Learned estimates of DFT results for materials that may not exist (not simulated directly)

[ML-HSE06] HfNb2ON4 (space group Cmcm): formation energy = -1.53 eV/atom
[ML-r²SCAN+rVV10 with HSE06 band edges] P3121 B2O3(01-11) on F-43m InSb(100), fit 2: valence offset (film less substrate) = -5.54 eV